Machine-learning estimates, not calculations

Formula & Theory & Remark & W$_{sep}$ [J/m²] \\
\hline
hexagonal MoS$_{2}$ (0001)/YScO$_{3}$ (100) & estimated r2SCAN+rVV10 & - & 0.43 \\
TiRe (100)/PbClF (001) & estimated r2SCAN+rVV10 & this method failed a lab check: work of separation & 1.17 \\
Ba(110) on NaTaO3(010) (orthorhombic perovskite structure) & estimated r2SCAN+rVV10 & this method failed a lab check: a work of adhesion's change between two substrates & 0.99 \\
P6222 NbGe2(10-10) on Cmcm HfTe5(010) & estimated r2SCAN+rVV10 & - & 1.04 \\